| Formula | Space group | Theory | Result |
|---|---|---|---|
| GeO5S | C2 | ML-HSE06 hybrid DFT | high-frequency relative permittivity 2.82 |
| RaTiO3 | Amm2 | ML-HSE06 hybrid DFT | high-frequency relative permittivity 4.78 |
| CsInO4H8 | P4/n | ML-r2SCAN and r2SCAN+rVV10 | high-frequency relative permittivity 2.57 |
| GaAlI4 | C2/c | ML-r2SCAN meta-GGA | ion-clamped dielectric constant (r²SCAN) 4.21 |
| Rh3Tl2Li3K4F18 | R-3m | ML-r2SCAN meta-GGA | ion-clamped dielectric constant (r²SCAN) 2.72 |
| K2Li(SeO4)2·2H2O | P-1 | ML-HSE06 hybrid DFT | high-frequency relative permittivity 2.32 |
| CrLiF6 | P-1 | ML-r2SCAN+U and HSE06 | high-frequency relative permittivity 2.65 |
| RbSeS | P-1 | ML-r2SCAN meta-GGA | ion-clamped dielectric constant (r²SCAN) 3.84 |
| BiNbCl7 | P21 | ML-r2SCAN meta-GGA | high-frequency relative permittivity 4.16 |
| ZrGaSc2CaN5 | P3m1 | ML-r2SCAN meta-GGA | ion-clamped dielectric constant (r²SCAN) 8.1 |
| Ba3Te2O9 | P63/mmc | ML-r2SCAN meta-GGA | ion-clamped dielectric constant (r²SCAN) 3.55 |
| Si2S5 | P-1 | ML-r2SCAN meta-GGA | high-frequency relative permittivity 4.33 |
| Sr3Ge2B6O16 | P-1 | ML-HSE06 hybrid DFT | high-frequency relative permittivity 2.81 |
| SrH2TeO2F4 | Pmn21 | ML-r2SCAN meta-GGA | high-frequency relative permittivity 2.62 |
| CrTiMoO6 | P-421m | ML-r2SCAN and HSE06 | high-frequency relative permittivity 6.61 |
| Ag2BaGeSeS3 | P1 | ML-r2SCAN and r2SCAN+rVV10 | high-frequency relative permittivity 6.24 |
| InK6Te4Cl | P63mc | ML-r2SCAN and r2SCAN+rVV10 | high-frequency relative permittivity 3.93 |
| Mg2SiO4 | P-3m1 | ML-r2SCAN meta-GGA | high-frequency relative permittivity 2.74 |
| Au3SbSe2S2 | R-3c | ML-r2SCAN and r2SCAN+rVV10 | high-frequency relative permittivity 9.1 |
| AgSbSe2 | R-3m | ML-HSE06 hybrid DFT | high-frequency relative permittivity 22.0 |
| Ca3Si2B6O16 | P-1 | ML-HSE06 hybrid DFT | high-frequency relative permittivity 2.81 |
| Ca2SbWO6 | P21/c | ML-r2SCAN+U and HSE06 | high-frequency relative permittivity 4.91 |
| GaGeO3 | P-31m | ML-r2SCAN meta-GGA | ion-clamped dielectric constant (r²SCAN) 3.67 |
| ZnOHCl | Pnma | ML-r2SCAN meta-GGA | high-frequency relative permittivity 3.08 |
| Al4Cr2CuO9 | Cmcm | ML-HSE06 hybrid DFT | high-frequency relative permittivity 3.77 |
| W8HgCu7O32 | C2 | ML-r2SCAN+U and HSE06 | high-frequency relative permittivity 4.75 |
| WSn3K3Se11 | Aea2 | ML-HSE06 hybrid DFT | high-frequency relative permittivity 5.49 |
| CdSn2S3 | Fdd2 | ML-HSE06 hybrid DFT | high-frequency relative permittivity 10.4 |
| Sm15Ta2Sb3S14O21 | P-1 | ML-HSE06 hybrid DFT | high-frequency relative permittivity 5.40 |
| V4YPr3O16 | P-1 | ML-r2SCAN meta-GGA | high-frequency relative permittivity 4.09 |
| Al3LuO6 | R-3m | ML-HSE06 hybrid DFT | high-frequency relative permittivity 3.24 |
| PbRb2P4O12 | I-4 | ML-HSE06 hybrid DFT | high-frequency relative permittivity 2.51 |